However they are worded, all statements below give machine-learned estimates of the named method's results, not calculations or measurements. Some random noise has been added.

The estimated DFT-r2SCAN segregation energy per dopant atom for bismuth on the Si sublattice in the interfacial region of TiSe (relaxed from COD 1538229)/Si(100) (remark: an idealized interface) is -1.9 eV.
Method: estimated DFT-HSE06; property: binding energy (positive if they attract) (between neutral defects); structure: the complex formed by germanium-site sodium and germanium-site silver in quartz-type germanium dioxide; value: about 2.1 eV.
System: Al3Sc(111) on TiSi(001) with 8.5 atoms/nm² of oxygen between them (remark: not checked against measurements); functional: estimated DFT-r2SCAN; work of separation (relaxed separated slabs minus the joined interface, per unit area, with the impurity on its preferred side): 0.8 J m⁻².
With the estimated r2SCAN+rVV10 functional, the interfacial work of separation (both surfaces relaxed, impurity retained by the one that binds it more strongly) for an interface holding boron impurities at 1.3e15 cm⁻² between Sn(100) and TiN(001) (remark: this method has passed no lab check, and failed one on pairs that react) works out to about 1.96 J m⁻².
Estimated DFT-HSE06 binding energy of the complex (positive means attraction) for neutral defects for the Ta-Bi pair (Ta_{Sc}–Bi_{Sc}) in cubic scandium oxide (Ia-3): 1.05 eV.
Based on estimated DFT-r2SCAN, the energy of segregation (dopant at the optimal interface site minus dopant in the semiconductor) for nitrogen on a host lattice site where K (bcc) meets Si(111) (remark: an idealized interface) is estimated at about -2.65 eV.
The estimated DFT-r2SCAN data give the impurity-modified work of separation for an interface holding 5.7 atoms of manganese per square nanometre between Al(111) and β-silicon nitride-type Si3N4(10-10) (remark: not checked against measurements) as 2.7 J m⁻².
For the complex formed by a vanadium substitutional on Cu and a Ca substitutional on Cu in cuprite (cuprous oxide), the binding energy E_b for neutral pair from neutral constituents (isolated defects minus complex) at the estimated DFT-HSE06 level of theory is 0.68 eV.
What does estimated DFT-HSE06 give for the E_bind (positive means attraction) for neutral defects of a nearest-neighbor Na_Si–S_Ge pair in zincblende SiGe (F-43m, ordered mixed crystal)? about 2.98 eV.
According to estimated DFT-HSE06, the trapping energy (energy released when the neutral cluster binds one more neutral interstitial) for the complex formed when the fluorine interstitial joins a vacant site bordered by two Be in substitutional positions in diamond-cubic germanium equals 3.6 eV.
